ML estimates for known or invented materials.

Ca3MgTe4 in P4/mmm
functional: ML-r²SCAN+rVV10 and r²SCAN
total infrared absorption intensity: 2534 km/mol

Mo2USc3O9 in P4/nbm
functional: ML-r²SCAN+U and HSE06
total infrared absorption intensity: 17480 km/mol

AgInSiP4 in I-4
functional: ML-DFT (r2SCAN)
total infrared absorption intensity: 1480 km/mol

MgSO4 in P21/c
functional: ML-DFT (r2SCAN)
total infrared absorption intensity: 3538 km/mol

NiCu2Lu6O12 in Fd-3m
functional: ML-DFT (r2SCAN)
total infrared absorption intensity: 14781 km/mol

ZnMnTe2 in P3m1
functional: ML-r²SCAN and PBEsol+U
total infrared absorption intensity: 541 km/mol

GeH4CN8O6 in P63
functional: ML-r²SCAN+rVV10 and r²SCAN
total infrared absorption intensity: 9862 km/mol

SrSi6N8 in Imm2
functional: ML-DFT (r2SCAN)
total infrared absorption intensity: 16801 km/mol

WScO4Br in P-1
functional: ML-DFT (r2SCAN)
total infrared absorption intensity: 6696 km/mol

MoScO4 in I4122
functional: ML-r²SCAN+U and HSE06
total infrared absorption intensity: 8135 km/mol

CsZnMnF6 in Imma
functional: ML-r²SCAN+U and HSE06
total infrared absorption intensity: 2254 km/mol

GeOF in Pmmn
functional: ML-r²SCAN+U+rVV10 and HSE06
total infrared absorption intensity: 1881 km/mol

La6TeO12 in R-3
functional: ML-DFT (r2SCAN)
total infrared absorption intensity: 16352 km/mol

CdZnSr2Si4O12 in C2
functional: ML-r²SCAN+U and HSE06
total infrared absorption intensity: 12760 km/mol

Pb2La4S9 in Pnma
functional: ML-r²SCAN+rVV10 and r²SCAN
total infrared absorption intensity: 8762 km/mol

Fe2BiLaO6 in R3
functional: ML-DFT (r2SCAN)
total infrared absorption intensity: 12080 km/mol

Rb2Si2S5 in C2/c
functional: ML-r²SCAN+rVV10 and r²SCAN
total infrared absorption intensity: 2482 km/mol

VPdLiO4 in Imma
functional: ML-r²SCAN and HSE06
total infrared absorption intensity: 5915 km/mol

MnLaBaTe2S in Cmcm
functional: ML-r²SCAN+rVV10 and r²SCAN
total infrared absorption intensity: 1548 km/mol

Y2BiRhO6 in P21/c
functional: ML-r²SCAN+U and HSE06
total infrared absorption intensity: 8857 km/mol

BiSr6Sb2P in P21/c
functional: ML-r²SCAN+rVV10 and r²SCAN
total infrared absorption intensity: 2275 km/mol

Mg3SrSiN4 in I41/a
functional: ML-DFT (r2SCAN)
total infrared absorption intensity: 8188 km/mol

Sr6Te3SeO2 in Cc
functional: ML-r²SCAN+rVV10 and r²SCAN
total infrared absorption intensity: 4338 km/mol

SnAcCsS4 in P21/m
functional: ML-r²SCAN+rVV10 and r²SCAN
total infrared absorption intensity: 1627 km/mol